Surrogate-model predictions

compound; symmetry; case; functional; remark; result
zinc-blende AlAs; F-43m; interstitial manganese beside a N_As substitution; ML-predicted HSE06; shallow levels aren't counted; transition level above valence band (+1/0) 1.45 eV
diamond-cubic germanium; -; lattice vacancy next to interstitial vanadium; ML-HSE; shallow levels aren't counted; (+1/-1) charge transition level above the VBM 0.09 eV
monoclinic HfO2; -; Na occupying one Hf site paired with the Se-on-O substitution at nearest-neighbour distance; surrogate HSE06; shallow levels aren't counted; E(-1/-3) − E_VBM 2.84 eV
wurtzite GaN; P63mc; C_i-N_i pair; estimated HSE06; shallow levels aren't counted; location of ε(+3/+2) above the valence band edge 0.11 eV
rutile TiO2; P42/mnm; Al at a site normally held by Ti as a nearest neighbour of one C atom in place of a host O atom; ML-predicted HSE06; shallow levels aren't counted; thermodynamic charge transition level (+5/+3) from the valence band 2.13 eV
alpha-quartz SiO2; P3221; interstitial Cu atom in the first coordination shell of the Ge-on-Si substitution; estimated HSE06; shallow levels aren't counted; +1/-1 ionization level above the VBM 5.02 eV
zinc-blende SiGe; F-43m; complex of substitutional Cd on the Si sublattice and a Sn_Ge substitution, an ordered alloy; ML-predicted HSE06; shallow levels aren't counted; 0/-1 ionization level above the VBM 0.27 eV
cubic Sc2O3; Ia-3; nitrogen atom occupying an oxygen site beside substitutional gallium on the oxygen sublattice; ML-predicted HSE06; shallow levels aren't counted; transition level above valence band (+6/+4) 0.7 eV
4H-SiC; -; nearest-neighbor pair of a Cu_i interstitial and a vacant Si site; ML-estimated HSE06; shallow levels aren't counted; ε(-2/-3) − E_V 2.92 eV
monoclinic ZrO2; P21/c; complex of a single Cr interstitial and Sr occupying one Zr site at nearest-neighbour separation; estimated HSE06; shallow levels aren't counted; thermodynamic charge transition level (-1/-2) from the valence band 4.36 eV
bixbyite Y2O3; -; B_Y-C_Y pair; ML-estimated HSE06; shallow levels aren't counted; ε(-1/-3) − E_V 4.74 eV
silicon; -; Pt replacing a Si atom beside substitutional Ag on the Si sublattice; ML-predicted HSE06; shallow levels aren't counted; +1/0 level relative to the VBM 0.3 eV
diamond; -; one Ag atom in place of a host C atom and substitutional Ag on the C site on neighbouring sites; ML-estimated HSE06; shallow levels aren't counted; ε(-2/-3) referenced to the valence band edge 4.93 eV
A-La₂O₃; -; complex formed by a vanadium interstitial defect and a vanadium interstitial defect; surrogate HSE06; shallow levels aren't counted; transition level above valence band (+6/+5) 2.24 eV
zinc-blende ZnTe; -; Ti on Zn's site next to a vacancy of Te; estimated HSE06; shallow levels aren't counted; 0/-1 charge-state transition energy above the VBM 2.05 eV
quartz-type GeO2; -; substitutional gallium on the germanium sublattice paired with magnesium substituting for germanium; ML-HSE06; shallow levels aren't counted; transition level above valence band (+1/0) 0.96 eV
rock-salt MgO; -; F in place of one O atom paired with Te at an O site; ML-HSE06; shallow levels aren't counted; ε(+2/+1) referenced to the valence band edge 1.19 eV
α-Al2O3; -; Cu atom at an interstitial site next to a Fe interstitial; estimated HSE06; shallow levels aren't counted; position of the +3/+2 level above the VBM 2.81 eV
wurtzite ZnO; P63mc; Sr replacing a Zn atom beside Sn substituting for Zn; ML-predicted HSE06; shallow levels aren't counted; transition level above valence band (+2/+1) 2.4 eV
beta-Ga2O3; C2/m; S at a site normally held by O directly beside Sc at a site normally held by Ga; ML-estimated HSE06; shallow levels aren't counted; +4/+2 level relative to the VBM 1.23 eV
bixbyite In2O3; -; complex of cadmium replacing an indium atom and substitutional cadmium on the indium sublattice; ML-HSE06; shallow levels aren't counted; +2/+1 thermodynamic level (from VBM) 0.04 eV
In0.5Ga0.5As, with In and Ga in alternate (001) planes (the real alloy is mostly random); -; As_In substitutional defect adjacent to Y occupying one Ga site; surrogate HSE06; shallow levels aren't counted; (+2/+1) level measured from the valence band maximum 0.33 eV
rutile SnO2; -; gallium atom occupying a tin site next to molybdenum substituting for tin; estimated HSE06; shallow levels aren't counted; +1/0 ionization level above the VBM 2.5 eV
cubic GaP; -; Zn substituting for Ga beside Mo substituting for Ga; surrogate HSE06; shallow levels aren't counted; location of ε(0/-1) above the valence band edge 1.47 eV